Output of a DFT surrogate for real and hypothetical materials:

Within ML-r²SCAN+U+rVV10, CaY3Ti4O12 (P1) is found to have a bulk modulus of 186 GPa.
Within ML-r²SCAN+rVV10, Rb3MnS3 (P21/c) is found to have a bulk modulus of 22.2 GPa.
LaMg3 (Fm-3m) was studied in ML-DFT (r2SCAN), where its bulk modulus equals 39.6 GPa.
Within ML-DFT (LDA), BaIn3Ge3Rh3Au4 (P6/mmm) is found to have a bulk modulus of 116 GPa.
SnB3 (Pbam) was studied in ML-DFT (r2SCAN), where its bulk modulus equals 127 GPa.
BaCaTi4Pb4O14 (P-1) was studied in ML-DFT (r2SCAN), where its bulk modulus equals 58 GPa.
Ca2Sr (I4/mmm) was studied in ML-DFT-PBEsol, where its bulk modulus equals 15.3 GPa.
Sr4Y8Hf27Rh9 (P21/m) was studied in ML-DFT (r2SCAN), where its bulk modulus equals 71 GPa.